Estimates, from a fitted model

# ML-estimated energy gap [electron-volts]; ML-estimated Debye characteristic temperature [K]; ML-estimated formation energy [eV/at.]; ML-estimated average atomic volume [Å³]; ML-estimated melting point [K]
Cs9Bi13O24: 2.9 155 -1.43 22.7 1000
NaCuSe4: 1.3 189 -0.39 23.8 690
Rb2ZnTe2: 3.1 142 -1.01 38.5 1000
BiOBr0.76I0.24: 2.0 161 -1.14 21.8 910
BaNb2Bi2O9: 3.4 349 -2.44 13.96 1500
K1.88Cs0.12SnAs2S6: 1.9 209 -0.69 25.9 780
KLi7Fe4Si4O16: 3.5 553 -2.51 11.02 1400
NaGe2P3: 1.8 308 -0.24 22.2 960
SrSc2In2Ag2S8: 2.0 267 -1.33 21.4 1400
PbTe0.39Se0.61: 0.24 169 -0.44 30.4 1200
CsGdCd0.25Zn0.75S3 (space group Cmcm, No. 63): 3.6 213 -1.75 27.2 1500
Li2Ca3(SeO3)4: 5.2 342 -1.99 14.48 1100
Ge2Fe2O7: 2.7 502 -1.80 11.67 1500
Tl2Hg2.7Cd0.3Te4: 0.8 113 -0.24 31.4 760
MgIn2TeSe3: 1.9 187 -0.81 29.7 1200
ZnCu2Sn0.52Ge0.48S4: 1.8 325 -0.58 19.38 1300
LiB6Te4Cl6O8: 3.2 231 -1.64 19.30 680
K2Ga0.45In2.55AgSe6: 1.8 169 -0.84 29.5 1000
K2VAgTe4: 0.9 128 -0.62 33.8 860
BaIrS3 (space group C2/c): 1.1 228 -1.20 22.3 1500
Li2CeSnS4: 1.9 303 -1.53 21.0 1400
Eu2Al2Cr3O15: 1.9 389 -2.55 13.80 1300
Ca(BiS)2: 0.59 181 -0.98 27.7 1100
Cu1.88Co0.12GeO4: 2.4 432 -1.32 10.95 1400